Properties predicted by machine learning for materials that may not exist (not simulated directly).

SnHf2Zr2N3 (P63/mmc), (0001) surface by ML-r²SCAN → work function Φ 4.7 eV